Surrogate-model predictions (not simulated directly).

When tetragonal SnO₂(110) deposited on cubic Ge(100) is calculated with ML-r2SCAN+rVV10 (remark: this method failed a lab check), the work of separation per unit area is 1.64 J m⁻².

We ran ML-r2SCAN+rVV10 with HSE06 band edges on orthorhombic PtGe₂(101) deposited on cubic GeTe(100) (remark: this method failed a lab check) and found that its Φ_Bn is 0.43 eV.

We ran ML-r2SCAN meta-GGA on Zr₂AuPd (space group Cmmm, no. 65) and found that its estimated E_g is 0.00 eV.

When La₂Au₆Ga₃ (space group I4/mmm, no. 139) is calculated with ML-r2SCAN meta-GGA, the intraband plasma frequency is 4.32 eV.